Estimated by a model fitted to DFT

{"compound": "antiperovskite Ti3AlN(100)/orthorhombic NiSi(011) junction", "method": "ML-r²SCAN+rVV10", "work of separation [J m⁻²]": 2.9}